Compound & Symmetry & Functional & ω$_{p}$ [eV] \\
\hline
AlRu$_{2}$Sb & Fm$\bar{3}$m, cubic & ML-DFT (r2SCAN) & 3.66 \\
BiTi$_{3}$Se$_{4}$ & P$\bar{4}$3m, cubic & ML-DFT (r2SCAN) & 1.73 \\
Ag$_{6}$Mg$_{2}$Ge & P4$_{2}$/mnm, tetragonal & ML-DFT (r2SCAN) & 5.60 \\
WTiB$_{2}$ & Amm2, orthorhombic & ML-DFT (r2SCAN) & 3.67 \\
Ni$_{2}$Cu$_{2}$V$_{3}$Mn & P4/mmm, tetragonal & ML-DFT (r2SCAN) & 3.55 \\
V5Ge3Ag & P63/mcm & ML-DFT (r2SCAN) & 1.81 \\
Pt3Au4Ge & R-3m & ML-DFT (r2SCAN) & 5.50 \\
Ag$_{4}$Mo$_{3}$Sr & Pmm2, orthorhombic & ML-DFT (r2SCAN) & 3.51 \\